Estimates, from a fitted model

For each compound: ML-estimated band-gap energy [eV]; ML-estimated Debye temperature θ_D [kelvin]; ML-estimated coefficient of thermal conductivity [W/(m K)]; ML-estimated Vickers hardness [GPa]; ML-estimated linear thermal expansion coefficient [10⁻⁶ K⁻¹]
Ca(FeSe2)2: 0.58, 207, 2.2, 1.52, 17.8
Ge0.99V0.01Te: 0.66, 213, 1.9, 1.11, 14.7
FePH9C3Cl3: 3.19, 255, 1.7, 1.34, 26.6
K4Hf2Hg3Te2Cl14: 2.61, 139, 0.38, 0.77, 27.3
Li0.5GaAg0.5Te2: 1.60, 190, 1.5, 2.07, 9.6
K2Hf0.06Zr0.94Se3: 1.79, 181, 1.0, 1.20, 24.4
TiAgS2: 0.70, 269, 0.9, 1.70, 15.4
CaTiS2.48O0.52: 0.99, 367, 1.2, 3.02, 16.7
LiMnAsO4: 3.78, 466, 3.0, 3.95, 11.7
LiCu(CO3)(OH): 3.32, 431, 2.6, 3.88, 15.0
CsSc(SeS3)2: 2.00, 187, 0.8, 1.37, 21.3
BiHoO8V2 (space group I41/amd): 2.69, 352, 2.8, 5.3, 5.7
InTeOs: 0.38, 215, 3.9, 4.15, 9.1
Cu0.03Ag0.97Cl (space group Fm-3m): 3.15, 156, 0.67, 0.118, 32.0
ScNi0.94Pd0.06Sb: 0.25, 390, 6.4, 6.4, 11.8
Cs0.48Rb1.52ZnSe2: 3.30, 162, 0.69, 0.87, 26.8
KZn2BI2O3: 5.39, 193, 1.7, 2.60, 18.6
CsPb2Cl2.87Br2.13: 4.09, 126, 0.34, 0.337, 34.7
AlV(SO4)2 (space group P21/c): 2.83, 432, 3.0, 6.0, 14.2
BAs0.1N0.9 (space group P63mc): 4.56, 1155, 54, 30.5, 2.9
Ce0.1Ca0.9MnO3: 1.45, 608, 3.1, 9.9, 13.2
Ba2As2O5: 3.61, 271, 1.9, 2.62, 16.2
Li2TeCl6 (space group Fm-3m): 2.85, 212, 0.73, 0.94, 35.7
ordered Mg0.5Cd0.5O2Se2N2: 3.03, 221, 1.4, 2.19, 19.1
Rb3Ag9(AsS4)4: 2.16, 188, 0.35, 1.47, 16.9
Rb2Ge(AsS3)2: 2.19, 193, 0.9, 0.73, 28.5
B0.95Ga0.05N: 5.56, 1229, 66, 32.8, 3.1
Zn(LaO3)2: 3.89, 380, 2.8, 5.3, 13.9
B3Sr10Br3O13: 5.27, 315, 1.8, 3.93, 14.4
Br6OSc2Sn (space group P21/c): 3.08, 156, 0.73, 1.34, 21.5
BFe2Sb3S12: 1.39, 241, 2.1, 2.09, 14.1
KGeSb: 0.67, 218, 2.0, 2.14, 21.2